Machine-learning estimates, not calculations

Task: estimate the surrogate HSE06 result for the interstitial N atom with charge +3 in HfO2 (monoclinic).
Answer: migration barrier 1.94 eV

Q: What does ML-predicted HSE06 give for the P_Si-Te_Si pair in 4H-SiC (P63mc) (remark: shallow levels aren't counted)?
A: The energy of the 0/-1 transition above the valence band top is 3.12 eV.